These calculated values have been blurred a little, so none is exact.

We consider Ta_i migration in aluminium oxide (No. 12, θ-phase, charge state +5) (remark: r2SCAN's barrier changed by +0.77 eV from the smaller supercell to the larger, so it may not be converged in the cell's size; In r2SCAN a form with the displaced host atom further from the guest, or the host further rearranged, lies up to 0.3 eV below the lowest compact form; The r2SCAN search in 240 sites also met a path whose top is at only about 2.1 eV), for which the approximate r²SCAN (1 0 0) in-plane migration barrier (upper bound) is 3.0 eV.
Going by approximate HSE, the three-dimensional migration energy for Al_i migration in carbon (No. 227, diamond-cubic, charge state +1) should be about 0.85 eV.
We report the approximate r2SCAN+rVV10 with HSE06 band edges valence band offset ΔE_v (positive if lower in CaCN2) for CaCN2 (01-12) covered by SnO2 (100) as about -2.0 eV.
Within approximate HSE, the (0/2-) defect level above the top of the valence band for a cadmium vacancy defect neighboring a cadmium vacancy defect in zinc-blende cadmium telluride (remark: v_Cd–v_Cd(0) can rearrange into a lower defect; the host may rearrange around v_Cd–v_Cd(0); v_Cd–v_Cd can rearrange into a lower defect) comes to 0.92 eV.
The table lists the approximate HSE association energy (isolated defects minus complex) for v_Hf (q = -4) + v_O (q = +1) -> (v_Hf-v_O) (q = -3) for a hafnium vacancy defect neighboring an oxygen vacancy defect in hafnium orthosilicate (No. 141) (remark: v_Hf(-4) may not be converged) as about 3.0 eV.
Note that the approximate HSE (0/1-) defect level below the bottom of the conduction band for carbon at the oxygen position neighboring calcium at the hafnium position in monoclinic hafnium dioxide is 2.45 eV.
What does approximate r²SCAN give for the lowest obtained energy ΔE_min at 4.9 Å defect spacing and charge 0, measured from the closest-pair configuration of magnesium at the indium position neighboring sulfur at the phosphorus position in zinc-blende indium(III) phosphide (No. 216)? 0.4 eV.
We report the approximate r²SCAN ΔE_seg (GaAs bulk → interface) for H as an interstitial at the interface of AlAs on GaAs(001) (1.56×10¹⁴ per cm²) (remark: a nearly equal site gives another shift) as about -0.1 eV.
Checked the approximate HSE metastable (3+/2+) defect level below the bottom of the conduction band for carbon at the oxygen position in cassiterite (stannic oxide) and got 2.25 eV.
